Machine-learning estimates, not calculations

| Formula | Functional | Remark | Work of separation [J/m²] |
|---|---|---|---|
| MoSi$_2$ (101)/YPtSb (110) junction | estimated r2SCAN+rVV10 | this method failed a lab check: work of separation | 2.22 |
| CaCN$_2$ (01-12)/GaP (110) junction | estimated r2SCAN+rVV10 | - | 0.98 |